Machine-learning estimates, not calculations

Q: What does ML-predicted r²SCAN+rVV10 give for cubic HfN(100) with a tetragonal W₅Si₃(100) overlayer?
A: The interface separation energy is 2.03 J/m^2.

Task: estimate the ML-predicted r²SCAN+rVV10 result for tetragonal Cr₅B₃(101) with a tetragonal TiAl₃(001) overlayer.
Answer: interface separation energy 4.98 J/m^2

Q: What does ML-predicted r²SCAN+rVV10 give for P6/mmm LaGa2(0001) on Im-3m Mo(110)?
A: The interface separation energy is 3.66 J/m^2.

Task: estimate the ML-predicted r²SCAN+rVV10 result for orthorhombic FeSe₂(001) with a monoclinic NbSb₂(101̄) overlayer (remark: this method failed a lab check: work of separation).
Answer: interface separation energy 0.96 J/m^2

Q: What does ML-predicted r²SCAN+rVV10 give for orthorhombic Ru₂Si(010) with a fcc Co(111) overlayer?
A: The interface separation energy is 4.49 J/m^2.

Task: estimate the ML-predicted r²SCAN+rVV10 result for 1:2 ordered perovskite Ba₃MgNb₂O₉(112̄0) with a cubic SrZrO₃(110) overlayer.
Answer: interface separation energy 2.35 J/m^2

Q: What does ML-predicted r²SCAN+rVV10 give for orthorhombic LaGaO₃(100) with a bcc Li(110) overlayer (remark: this method failed a lab check: work of separation)?
A: The interface separation energy is 1.69 J/m^2.

Task: estimate the ML-predicted r²SCAN+rVV10 result for C2/m Nb6C5(021) on Pm-3m TiIr3(111).
Answer: interface separation energy 4.13 J/m^2

Q: What does ML-predicted r²SCAN+rVV10 give for I4/mcm CuAl2(101) on P6/mmm VB2(10-11)?
A: The interface separation energy is 2.56 J/m^2.

Task: estimate the ML-predicted r²SCAN+rVV10 result for P-3m1 Sc2C(01-11) on Pmmn RuB2(110).
Answer: interface separation energy 4.09 J/m^2

Task: estimate the ML-predicted r²SCAN+rVV10 result for cubic Fe(110) with a hexagonal Cd(101̄1) overlayer.
Answer: interface separation energy 2.71 J/m^2

Q: What does ML-predicted r²SCAN+rVV10 give for P63/mmc Pm(0001) on Cmcm Ca3VN3(010) (remark: this method failed a lab check: work of separation)?
A: The interface separation energy is 1.42 J/m^2.

Q: What does ML-predicted r²SCAN+rVV10 give for trirutile ZnSb₂O₆(100) with a cubic V₃Si(100) overlayer (remark: this method failed a lab check: work of separation)?
A: The interface separation energy is 4.38 J/m^2.

Task: estimate the ML-predicted r²SCAN+rVV10 result for Fm-3m Ni(110) on I4/mmm Pr2O2Te(101) (remark: this method failed a lab check: work of separation).
Answer: interface separation energy 1.58 J/m^2

Q: What does ML-predicted r²SCAN+rVV10 give for Nb(110) on N-ended TaN(10−12) (tungsten carbide structure) (remark: this method has passed no lab check, and failed one on pairs that react)?
A: The work of interfacial separation per unit area is 3.85 J/m^2.

Task: estimate the ML-predicted r²SCAN+rVV10 result for Fm-3m K2SnCl6(111) on P21/m V2O5(001).
Answer: interface separation energy 0.18 J/m^2

Q: What does ML-predicted r²SCAN+rVV10 give for cubic CoSi(110) with an orthorhombic IrSi(101) overlayer?
A: The interface separation energy is 3.25 J/m^2.

Task: estimate the ML-predicted r²SCAN+rVV10 result for fluorite-type HgF₂(111) with a cubic ZrN(100) overlayer (remark: this method failed a lab check: work of separation).
Answer: interface separation energy 3.34 J/m^2

Q: What does ML-predicted r²SCAN+rVV10 give for trigonal GeO₂(101̄0) with a hexagonal C(0001) overlayer (remark: this method failed a lab check: work of separation)?
A: The interface separation energy is 0.3 J/m^2.

Task: estimate the ML-predicted r²SCAN+rVV10 result for tetragonal BaMoO₄(001) with a hexagonal Hf₅Al₃N(101̄0) overlayer (remark: this method failed a lab check: work of separation).
Answer: interface separation energy 1.01 J/m^2

Q: What does ML-predicted r²SCAN+rVV10 give for ZrSi2-type HfGe₂(021) with a hexagonal LaCu₂(101̄0) overlayer?
A: The interface separation energy is 2.65 J/m^2.

Q: What does ML-predicted r²SCAN+rVV10 give for tetragonal WO₃(001) with a hexagonal MgB₂(0001) overlayer (remark: this method failed a lab check: work of separation)?
A: The interface separation energy is 1.76 J/m^2.

Task: estimate the ML-predicted r²SCAN+rVV10 result for monoclinic MgV₂O₆(001) with a tetragonal Ca₂ZnN₂(110) overlayer.
Answer: interface separation energy 1.41 J/m^2

Q: What does ML-predicted r²SCAN+rVV10 give for cubic Mg₃NF₃(100) with a tetragonal BaCu₂O₂(001) overlayer?
A: The interface separation energy is 1.64 J/m^2.